Calculated results with some random noise added

approximate HSE06 run on h-BN (space group P63/mmc), B on N's site next to B on N's site finished: defect-pair binding energy for B_N(0) + B_N(0) → B_N–B_N(0) = 3.03 eV
approximate HSE06 run on monoclinic ZrO2, complex of strontium at a zirconium site and tantalum on the zirconium site (remark: the host may rearrange around Sr_Zr–Ta_Zr(+1); the host may rearrange around Sr_Zr(0)) finished: binding energy (positive if they attract) (Sr_Zr(0) + Ta_Zr(+1) → Sr_Zr–Ta_Zr(+1)) = -0.16 eV
approximate HSE06 run on silicon, complex of one Si atom in an interstitial position and Te substituting for Si at nearest-neighbour separation (remark: the host may rearrange around Te_Si–Si_i(0)) finished: binding energy in the neutral charge state = 2.29 eV
approximate HSE06 run on wurtzite GaN (space group P63mc), first-neighbour pair formed by Zn occupying one Ga site and substitutional Li on the Ga site (remark: the host may rearrange around Li_Ga–Zn_Ga(0)) finished: binding energy for all-neutral constituents = 1.07 eV
approximate HSE06 run on rock-salt MgO, Ga_Mg-V_Mg complex finished: pair binding energy at total charge +2 = 0 eV
approximate HSE06 run on α-Al2O3, Hf on Al's site next to Hf on Al's site (remark: some electrons of Hf_Al–Hf_Al(-3) may be the host's own; some electrons of Hf_Al(-2) may be the host's own) finished: binding energy (positive if they attract) (Hf_Al(-2) + Hf_Al(-1) → Hf_Al–Hf_Al(-3)) = 1.81 eV
approximate HSE06 run on InGaZnO4 (space group P2/m), complex of the Ga vacancy and a single Sn atom replacing Ga at nearest-neighbour separation, an ordered alloy (remark: v_Ga can rearrange into a lower defect) finished: binding energy of the complex formed via Sn_Ga(+1) + v_Ga(-3) → Sn_Ga–v_Ga(-2) = 1.62 eV
approximate HSE06 run on low quartz (SiO2), N_O-Na_i pair finished: energy released by the reaction N_O(0) + Na_i(+1) → N_O–Na_i(+1) = 0.29 eV
approximate HSE06 run on diamond-cubic Ge, substitutional Al on the Ge site paired with one Sn atom in place of a host Ge atom at nearest-neighbour distance finished: pair binding energy for a Fermi level at the conduction band's bottom = -0.38 eV
approximate HSE06 run on 4H-SiC (space group P63mc), magnesium atom occupying a silicon site next to a V_C vacancy finished: binding energy of the 0 complex = 3.82 eV
approximate HSE06 run on HfO2 (space group Pca21), nearest-neighbour pair of the O monovacancy and a vacant Hf site (remark: the host may rearrange around v_Hf–v_O(0); v_Hf can rearrange into a lower defect) finished: binding energy of the pair in charge state 0 = 1.91 eV
approximate HSE06 run on β-Si3N4, Mg on Si's site next to O on N's site finished: binding energy (positive if they attract) (Mg_Si(-2) + O_N(+1) → Mg_Si–O_N(-1)) = 2.66 eV
approximate HSE06 run on hafnon, HfSiO4, P substituting for Si adjacent to N at a site normally held by O finished: binding energy (positive if they attract) (between neutral defects) = 5.23 eV